Rough figures, taken from calculations and perturbed at random

Crystal  Space group  Case  Functional  Result
rutile GeO2  -  C hopping between interstitial positions, +2 charge state  approximate HSE06  energy barrier for three-dimensional migration 2.95 eV
Si2N2O  Cmc21  B on Si's site next to a vacancy of O  approximate HSE06  (0/−) charge transition level above the VBM 3.59 eV